- SrMg2Al5 (Immm), (010) surface: ML-RPBE C adsorption energy (RPBE) 2.60 eV